Estimated by a model fitted to DFT

{"formula": "zinc-blende GaAs", "case": "N_As-Co_i complex", "xc": "surrogate HSE06", "remark": "shallow levels aren't counted", "(+1/-1) level measured from the valence band maximum [eV]": 1.31}
{"formula": "α-quartz SiO2", "sg": "P3221", "case": "single F interstitial directly beside a single Na interstitial", "xc": "ML-estimated HSE06", "remark": "shallow levels aren't counted", "location of ε(+1/0) above the valence band edge [eV]": 0.89}
{"formula": "SnO2", "sg": "P42/mnm", "case": "substitutional Y on the Sn sublattice diffusing with a Sn vacancy in the -5 charge state, rutile", "xc": "ML-estimated r2SCAN", "rate-limiting migration barrier [eV]": 2.76}
{"formula": "wurtzite AlN", "case": "O_N-P_Al complex", "xc": "estimated HSE06", "pair binding energy (O_N(+1) + P_Al(+2) → O_N–P_Al(+3)) [eV]": -1.74}